rhombohedral InSe(0001)/MnO$_{2}$(100) | ML-r²SCAN+rVV10 with HSE06 band edges | valence band offset (InSe relative to MnO$_{2}$): 1.47 eV
Na$_{2}$O(111)/CuInSe$_{2}$(110) | ML-r²SCAN+rVV10 with HSE06 band edges | valence band offset (Na$_{2}$O relative to CuInSe$_{2}$): -0.57 eV
SrO(100)/YCrO$_{3}$(001) | ML-r²SCAN+rVV10 with HSE06 band edges | valence band offset (SrO relative to YCrO$_{3}$): -0.52 eV
R-3m B6As(0001) on R-3m SrCN2(01-12) | ML-r²SCAN+rVV10 with HSE06 band edges | valence band offset (B$_{6}$As relative to SrCN$_{2}$): 1.21 eV
Cs$_{2}$P$_{3}$(111)/tetragonal BaTiO$_{3}$(100) | ML-r²SCAN+rVV10 with HSE06 band edges | valence band offset (Cs$_{2}$P$_{3}$ relative to BaTiO$_{3}$): 3.05 eV
Cu$_{2}$ZnSnSe$_{4}$(100)/BaSiO$_{3}$(001) | ML-r²SCAN+rVV10 with HSE06 band edges | valence band offset (Cu$_{2}$ZnSnSe$_{4}$ relative to BaSiO$_{3}$): 1.93 eV
Sm$_{2}$O$_{2}$Se(01$\bar{1}$1)/SiC(110) (F$\bar{4}$3m) | ML-r²SCAN+rVV10 with HSE06 band edges (remark: 4f levels left out) | valence band offset (Sm$_{2}$O$_{2}$Se relative to SiC): -0.08 eV
Ca$_{3}$AsN(100)/Si(100) | ML-r²SCAN+rVV10 with HSE06 band edges | valence band offset (Ca$_{3}$AsN relative to Si): -0.04 eV
tetragonal BaTiO$_{3}$(100)/Sr$_{3}$BiN(110) | ML-r²SCAN+rVV10 with HSE06 band edges | valence band offset (BaTiO$_{3}$ relative to Sr$_{3}$BiN): -3.26 eV
CuPN$_{2}$(100)/NiF$_{2}$(100) | ML-r²SCAN+rVV10 with HSE06 band edges | valence band offset (CuPN$_{2}$ relative to NiF$_{2}$): 2.23 eV
CdCl$_{2}$(0001)/AgCuS(001) | ML-r²SCAN+rVV10 with HSE06 band edges | valence band offset (CdCl$_{2}$ relative to AgCuS): -3.82 eV
rhombohedral LiCoO2(10-14)/trigonal HfSe2(0001) stack | ML-r²SCAN+rVV10 with HSE06 band edges | valence band offset (LiCoO$_{2}$ relative to HfSe$_{2}$): -0.94 eV
SiO$_{2}$(101) (I$\bar{4}$2d)/AgScSe$_{2}$(10$\bar{1}$0) | ML-r²SCAN+rVV10 with HSE06 band edges | valence band offset (SiO$_{2}$ relative to AgScSe$_{2}$): -4.18 eV
R-3m RbYS2(10-14) on R-3m NaTmS2(10-14) | ML-r²SCAN+rVV10 with HSE06 band edges (remark: 4f levels left out) | valence band offset (RbYS$_{2}$ relative to NaTmS$_{2}$): 0.00 eV
Ba$_{3}$In$_{2}$O$_{6}$(001)/AlInN$_{2}$(100) [wurtzite (11-20)] | ML-r²SCAN+rVV10 with HSE06 band edges | valence band offset (Ba$_{3}$In$_{2}$O$_{6}$ relative to AlInN$_{2}$): -1.13 eV
Rb$_{2}$Te(111)/Mg$_{2}$Si(111) | ML-r²SCAN+rVV10 with HSE06 band edges | valence band offset (Rb$_{2}$Te relative to Mg$_{2}$Si): -1.96 eV
InSe(0001) (P6$_{3}$/mmc)/CaSc$_{2}$O$_{4}$(100) | ML-r²SCAN+rVV10 with HSE06 band edges | valence band offset (InSe relative to CaSc$_{2}$O$_{4}$): 0.02 eV
KI(110)/SrF$_{2}$(111) | ML-r²SCAN+rVV10 with HSE06 band edges | valence band offset (KI relative to SrF$_{2}$): 3.49 eV
XeF$_{4}$(11$\bar{1}$)/LaP(100) | ML-r²SCAN+rVV10 with HSE06 band edges | valence band offset (XeF$_{4}$ relative to LaP): -2.64 eV
Fm-3m Cs2SnCl6(100) on F-43m BAs(110) | ML-r²SCAN+rVV10 with HSE06 band edges | valence band offset (Cs$_{2}$SnCl$_{6}$ relative to BAs): -1.50 eV
AlGaAs$_{2}$(100) [zincblende (110)]/Ge(110), lattice match 3 | ML-r²SCAN+rVV10 with HSE06 band edges | valence band offset (AlGaAs$_{2}$ relative to Ge): -0.96 eV
PbS(100)/Ca$_{3}$SiO(001) | ML-r²SCAN+rVV10 with HSE06 band edges | valence band offset (PbS relative to Ca$_{3}$SiO): -1.22 eV
AlN(10$\bar{1}$0)/MnTe(0001) | ML-r²SCAN+rVV10 with HSE06 band edges | valence band offset (AlN relative to MnTe): -2.26 eV
HfS$_{3}$(001)/LaSF(101), lattice match 3 | ML-r²SCAN+rVV10 with HSE06 band edges | valence band offset (HfS$_{3}$ relative to LaSF): -0.39 eV
SrO$_{2}$(001)/HgF$_{2}$(111) | ML-r²SCAN+rVV10 with HSE06 band edges | valence band offset (SrO$_{2}$ relative to HgF$_{2}$): 1.61 eV
Bi$_{2}$Te$_{3}$(0001)/RbLuO$_{2}$(10$\bar{1}$4) | ML-r²SCAN+rVV10 with HSE06 band edges | valence band offset (Bi$_{2}$Te$_{3}$ relative to RbLuO$_{2}$): 0.12 eV
ZnTe(100)/ZnGa$_{2}$O$_{4}$(100) | ML-r²SCAN+rVV10 with HSE06 band edges | valence band offset (ZnTe relative to ZnGa$_{2}$O$_{4}$): 3.46 eV
GaAs(100)/CuInSe$_{2}$(110) | ML-r²SCAN+rVV10 with HSE06 band edges | valence band offset (GaAs relative to CuInSe$_{2}$): 0.27 eV
P213 ZrOS(100) on Pnma YCuS2(001) | ML-r²SCAN+rVV10 with HSE06 band edges | valence band offset (ZrOS relative to YCuS$_{2}$): -0.66 eV
ZrSe$_{3}$(001)/FeAs$_{2}$(010) | ML-r²SCAN+rVV10 with HSE06 band edges | valence band offset (ZrSe$_{3}$ relative to FeAs$_{2}$): 0.27 eV
InF$_{3}$(01$\bar{1}$2)/Xe(100) | ML-r²SCAN+rVV10 with HSE06 band edges | valence band offset (InF$_{3}$ relative to Xe): -3.44 eV
CsCl(110)/KMgF$_{3}$(110) | ML-r²SCAN+rVV10 with HSE06 band edges | valence band offset (CsCl relative to KMgF$_{3}$): 2.82 eV